# Machine-learning estimates for materials that may not exist

Q: What does ML-r2SCAN meta-GGA give for the (010) face of Sc6P5 in No. 72?
A: The DFT-r2SCAN adsorption energy of atomic oxygen is -2.45 eV.

Task: estimate the ML-r2SCAN meta-GGA result for Zn2Pt3Sn2 in No. 2.
Answer: unscreened plasma frequency 5.42 eV

Task: estimate the ML model of a dielectric-dependent hybrid + spin-orbit coupling result for the CaTiO3/PbGe0.25Ti0.75O3 interface, pseudomorphic on Sr0.5Ca0.5SnO3(001) (remark: this method failed a lab check).
Answer: conduction-band offset (PbTi0.75Ge0.25O3 minus CaTiO3) -0.23 eV

Q: What does ML-r2SCAN+rVV10 give for the Fm-3m HfO2 (111)/F-43m GaAs (110) interface (remark: this method failed a lab check)?
A: The separation work is 0.65 J m⁻².

Task: estimate the ML-r2SCAN meta-GGA result for the (010) face of NbGa3Fe9Sn6 in No. 65.
Answer: vacuum work function 4.53 eV

Q: What does ML-HSE06 hybrid DFT give for melt-quenched amorphous Si-Al-Y-O-N (cation ratio Si:Al:Y = 56:26:18, N/(N+O) = 0.2) (remark: a learned potential made the glass)?
A: The predicted bandgap with tail states is 4.72 eV.

Task: estimate the ML model of a dielectric-dependent hybrid + spin-orbit coupling result for β-AlGaO3/β-Al1.5In0.5O3 on β-Ga2O3(010) (remark: this method failed a lab check).
Answer: valence-band offset (β-AlGaO3 minus β-Al1.5In0.5O3) 0.24 eV

Task: estimate the ML-r2SCAN+rVV10 result for bilayer AmOBr (remark: this method failed a lab check).
Answer: interfacial work of separation 0.285 J m⁻²

Q: What does ML-r2SCAN+rVV10 give for the Fm-3m SrTe (100)/C2/c BiVO4 (010) interface (remark: this method failed a lab check)?
A: The separation work is 0.69 J m⁻².

Task: estimate the ML-r2SCAN+rVV10 with HSE06 band edges result for Im-3m Nb (110)/R-3m KLaO2 (10-14) (remark: this method failed a lab check).
Answer: ΦBn 1.09 eV

Task: estimate the ML-r2SCAN meta-GGA result for Rb2Zn2HfSeS4 in No. 63.
Answer: shear modulus μ 19.4 GPa

Q: What does ML-r2SCAN+rVV10 give for lithium metaaluminate in No. 115?
A: The bulk modulus K is 113 GPa.

Task: estimate the ML-r2SCAN meta-GGA result for Mg3Hg2Se5 in No. 44.
Answer: hole eff. mass 0.90 m0

Q: What does ML-r2SCAN+rVV10 give for BaY2Se4 in Pnma?
A: The shear modulus μ is 30.4 GPa.

Q: What does ML-r2SCAN meta-GGA give for a neutral O vacancy defect in NaAg2IO2 in No. 72 (O-rich chemical potentials)?
A: The formation enthalpy is 1.09 eV.

Q: What does ML-r2SCAN meta-GGA give for Ga4Ta3 in No. 148?
A: The bulk modulus K is 162 GPa.

Q: What does ML-HSE06 hybrid DFT give for the (11-20) face of indium sesquioxide in No. 169 (from the bulk band edges)?
A: The VBM depth below vacuum is 7.50 eV.

Task: estimate the ML-r2SCAN with HSE06 band edges result for Eu at the Zn position in zinc gallate in No. 74 (growth conditions giving the lowest defect formation energy) (remark: further charges may be stable).
Answer: formation energy ΔEf with the Fermi level at the center of the bandgap 1.12 eV

Task: estimate the ML-r2SCAN+U result for Lu6CdCoNi3Te2O21 in No. 1.
Answer: conduction-band effective mass 7.3 m0

Q: What does ML-r2SCAN meta-GGA give for Nd2RhGe3 in No. 25 (remark: without LO-TO splitting)?
A: The maximum zone-center phonon frequency (no LO-TO splitting) is 249 cm⁻¹.

Task: estimate the ML-r2SCAN meta-GGA result for Ca4MgO5 in No. 71 (remark: without LO-TO splitting).
Answer: maximum zone-center phonon frequency (no LO-TO splitting) 520 cm⁻¹

Task: estimate the ML-r2SCAN+rVV10 result for the CoSi2 (110)–monolayer MoSe2 interface.
Answer: Wad (unrelaxed) 0.66 J m⁻²

Task: estimate the ML-r2SCAN+rVV10 with HSE06 band edges result for the F-43m BeS (110)/C2/m As2Te3 (001) heterojunction.
Answer: valence-band offset (BeS minus As2Te3) -2.00 eV

Task: estimate the ML-r2SCAN meta-GGA result for the Ca3Au/6H-SiC (0001) contact.
Answer: interfacial energy 1.38 J m⁻²